* GeSiS4 [I-4], Sb substitutional on Si (Sb_Si): an ML model of the study of a defect (r2SCAN, against HSE06's band edges) (remark: further charges may be stable) defect formation energy (DFE) with EF at the center of the band gap, under defect-favoring growth conditions 1.16 eV
* Sr2GeO4 [Fddd], Br substitutional on O (Br_O), in the growth that favours it most: ML-r2SCAN with HSE06 band edges (remark: further charges may be stable) ΔHf (EF = E_VBM + Eg/2) 1.64 eV
* V2W2In [C2/m]: ML-DFT-r2SCAN modulus of rigidity 82 GPa
* hexagonal Hf(0001)/tetragonal SnO2(100) stack: ML-r2SCAN+rVV10 (remark: this method failed a lab check) work per unit area to separate the interface into two free surfaces 5.67 J/m^2
* Sn0.44In0.39Al0.17O1.72 glass: ML-r2SCAN+rVV10 (remark: a learned potential made the glass) Young's modulus of elasticity 123 GPa
* Y4Pt2BrCl [Cm]: ML-DFT-r2SCAN modulus of rigidity 23.4 GPa
* NaSi4As5 [P21/m], Ga substitutional on Si (Ga_Si): an ML model of the study of a defect (r2SCAN, against HSE06's band edges) (remark: further charges may be stable) defect formation energy (DFE) with EF at the center of the band gap, under defect-favoring growth conditions 0.27 eV
* ZrTaCr6Ge6C [Amm2], (102) slab: ML-DFT-r2SCAN vacuum work function 4.37 eV
* tetragonal SnO(001) with a hexagonal YInO3(10-10) overlayer: ML-r2SCAN+rVV10 with HSE06 band edges valence band offset of YInO3 with respect to SnO -2.46 eV
* trigonal HfTe2(0001)/tetragonal ZnSb2O6(101) stack: ML-r2SCAN+rVV10 (remark: this method failed a lab check) work per unit area to separate the interface into two free surfaces 0.36 J/m^2
* Y2TeS2 [R3m]: ML-r2SCAN+rVV10 K0 45.4 GPa
* TiSb2Se4 [R-3m]: ML-r2SCAN+rVV10 modulus of rigidity 20.7 GPa
* Ca4SmNp16Co8Rh [P-43m]: ML-DFT-r2SCAN (remark: 4f levels left out) predicted bandgap energy 0.00 eV
* C14H10BrN3 [Cc], (010) surface, from the bulk band edges: ML-r2SCAN+rVV10 IP 5.41 eV
* Hf on GaN(0001): ML-r2SCAN with HSE06 band edges (remark: this method failed a lab check) Schottky barrier Φn 1.18 eV
* junction between In0.5Al0.1875Ga0.3125As and In0.75Ga0.25As0.125P0.875, coherently strained to (001)-oriented ZnTe: ML-HSE06 + SOC (remark: this method failed a lab check) valence band offset of In0.5Al0.1875Ga0.3125As with respect to In0.75Ga0.25As0.125P0.875 0.16 eV
* Ti0.72Ge0.21Hf0.07O2 glass: ML-r2SCAN+rVV10 (remark: a learned potential made the glass) ρ 4.40 g/cm3
* Zr4PdGe [I422]: ML-DFT-r2SCAN electron-phonon resistivity at 300 K 102 μΩ-cm
* junction between InGaAs (In fraction 0.25) and InGaAs (In fraction 0.3125), coherently strained to (110)-oriented InP: ML-HSE06 + SOC (remark: this method failed a lab check) valence band offset of In0.25Ga0.75As with respect to In0.3125Ga0.6875As 0.01 eV
* Tl2MnF5·H2O [Cmcm], (131) slab, from the bulk band edges: ML-DFT-HSE06 IP 7.12 eV
* Na2BaPbBr6 [R3]: ML-DFT-HSE06 predicted bandgap energy 4.72 eV
* KTiBr3 [P1]: ML-r2SCAN+U+rVV10 K0 16.9 GPa
* TiNi on AlP(110): ML-r2SCAN with HSE06 band edges (remark: this method failed a lab check) Schottky barrier Φn 0.54 eV
* Ba4Hf3O10 [I4/mmm], vanadium substitutional on Hf: ML-r2SCAN with HSE06 band edges (remark: further charges may be stable) acceptor ionization energy (0/−) 3.08 eV